Q: What does ML-r2SCAN on a learned potential's paths give for Ga hopping between interstitial positions in PtGa (Cccm, #66) (path: the easiest)?
A: The E_m is 0.38 eV.

Q: What does ML-HSE06 on a learned potential's paths give for S hopping between interstitial positions in ordered Cd0.2Zn0.8S (R3m, #160) (path: the easiest)?
A: The E_m is 0.45 eV.

Q: What does ML-r2SCAN on a learned potential's paths give for Ir hopping between interstitial positions in ScIrGe (P4bm, #100) (path: the easiest)?
A: The E_m is 1.10 eV.

Task: estimate the ML-HSE06 on a learned potential's paths result for Ni migration by the vacancy mechanism in Ni3(BiO3)2 (Pnnm) (charge: 2, path: the easiest).
Answer: E_m 1.43 eV

Q: What does ML-r2SCAN+rVV10 on a learned potential's paths give for In migration by the interstitial mechanism in InGa3As4 (C2) (charge: 3, path: the easiest)?
A: The E_m is 0.73 eV.

Task: estimate the ML-r2SCAN+rVV10 on a learned potential's paths result for Se hopping between interstitial positions in ordered BaTe0.25Se0.75 (P-43m, #215) (path: the easiest).
Answer: E_m 0.48 eV

Task: estimate the ML-HSE06 on a learned potential's paths result for S hopping between interstitial positions in In3Cu11Se8S2 (C2/m, #12) (path: the easiest).
Answer: E_m 0.58 eV

Task: estimate the ML-HSE06 on a learned potential's paths result for Se hopping between interstitial positions in Be2SiTeSe3 (R-3c, #167) (path: the easiest).
Answer: E_m 0.57 eV

Q: What does ML-r2SCAN on a learned potential's paths give for Ga vacancy (Va_Ga) diffusion in ScGaAs2O6 (Pmm2, #25) (ion charge: 3, path: the easiest)?
A: The E_m is 1.42 eV.

Q: What does ML-r2SCAN on a learned potential's paths give for Al migration by the vacancy mechanism in Al (I4/mmm) (path: the easiest)?
A: The E_m is 0.61 eV.

Task: estimate the ML-r2SCAN on a learned potential's paths result for La vacancy (Va_La) diffusion in LaPdAs (P63/mmc, #194) (path: the easiest).
Answer: E_m 2.39 eV

Q: What does ML-HSE06 on a learned potential's paths give for O vacancy (Va_O) diffusion in AgGeO3 (Pmma, #51) (ion charge: -2, path: the easiest)?
A: The E_m is 0.79 eV.

Q: What does ML-HSE06 on a learned potential's paths give for O migration by the vacancy mechanism in Ba(ClO3)2 (Fdd2) (charge: -2, path: the easiest)?
A: The E_m is 0.42 eV.

Task: estimate the ML-HSE06 on a learned potential's paths result for F vacancy (Va_F) diffusion in fluor-buergerite (NaFe3Al6Si6O21(BO3)3F) (ion charge: -1, path: the easiest).
Answer: E_m 4.91 eV

Task: estimate the ML-r2SCAN on a learned potential's paths result for Ba migration by the vacancy mechanism in BaGe2O5 (Pnma) (charge: 2, path: the easiest).
Answer: E_m 1.40 eV

Task: estimate the ML-HSE06 on a learned potential's paths result for Ac hopping between interstitial positions in Ac2MoO6 (P21/c, #14) (ion charge: 3, path: the easiest).
Answer: E_m 1.14 eV

Task: estimate the ML-r2SCAN on a learned potential's paths result for F hopping between interstitial positions in Ba4Zn3GeF16 (P1, #1) (ion charge: 2, path: the easiest).
Answer: E_m 0.37 eV

Q: What does ML-r2SCAN on a learned potential's paths give for N migration by the interstitial mechanism in C5H6BrNO4S (P21/c) (charge: 2, path: the easiest)?
A: The E_m is 0.67 eV.

Q: What does ML-r2SCAN on a learned potential's paths give for C hopping between interstitial positions in Sc3OsC4 (P222, #16) (path: the easiest)?
A: The E_m is 0.68 eV.

Q: What does ML-r2SCAN+rVV10 on a learned potential's paths give for Hg vacancy (Va_Hg) diffusion in Hg(NO3)2 (P21/c, #14) (ion charge: 2, path: the easiest)?
A: The E_m is 0.98 eV.

Task: estimate the ML-HSE06 on a learned potential's paths result for Cu migration by the interstitial mechanism in Cu2MgSiSe2S2 (C2) (charge: 1, path: the easiest).
Answer: E_m 0.21 eV

Q: What does ML-r2SCAN on a learned potential's paths give for Ni vacancy (Va_Ni) diffusion in Ni4IrZn5 (P4/mmm, #123) (path: the easiest)?
A: The E_m is 1.46 eV.

Q: What does ML-HSE06 on a learned potential's paths give for Cu migration by the interstitial mechanism in Cu2GaAlTe4 (I-42m) (charge: 1, path: the easiest)?
A: The E_m is 0.16 eV.

Q: What does ML-r2SCAN on a learned potential's paths give for Al hopping between interstitial positions in ScNiAl (Pnma, #62) (path: the easiest)?
A: The E_m is 0.68 eV.

Q: What does ML-r2SCAN on a learned potential's paths give for Al vacancy (Va_Al) diffusion in CoCu2Al8 (C2/m, #12) (path: the easiest)?
A: The E_m is 0.52 eV.

Q: What does ML-r2SCAN on a learned potential's paths give for Zr vacancy (Va_Zr) diffusion in Zr5GaSn3 (P63/mcm, #193) (path: the easiest)?
A: The E_m is 1.77 eV.

Q: What does ML-r2SCAN on a learned potential's paths give for Nb vacancy (Va_Nb) diffusion in Nb3Ni (Pm-3n, #223) (path: the easiest)?
A: The E_m is 0.52 eV.

Q: What does ML-r2SCAN on a learned potential's paths give for O migration by the vacancy mechanism in C12H17BO4S (P-1) (charge: -2, path: the easiest)?
A: The E_m is 1.14 eV.

Q: What does ML-HSE06 on a learned potential's paths give for Cd vacancy (Va_Cd) diffusion in Hg2CdS3 (Cc, #9) (ion charge: 2, path: the easiest)?
A: The E_m is 0.83 eV.

Task: estimate the ML-r2SCAN on a learned potential's paths result for Au vacancy (Va_Au) diffusion in Y3Au2In9 (Pccm, #49) (path: the easiest).
Answer: E_m 1.47 eV

Q: What does ML-HSE06 on a learned potential's paths give for Ba migration by the vacancy mechanism in BaGeS3 (P212121) (charge: 2, path: the easiest)?
A: The E_m is 0.83 eV.

Q: What does ML-HSE06 on a learned potential's paths give for S vacancy (Va_S) diffusion in Bi2WS6 (Aea2, #41) (ion charge: -2, path: the easiest)?
A: The E_m is 0.62 eV.